crystal  functional  remark  effective gate work function φ_m,eff [eV]
crystalline Mg3Mo on amorphous HfSiO4 with 4.5 O/nm² between them  ML-r²SCAN  a learned potential made the glass; this method failed a lab check  3.7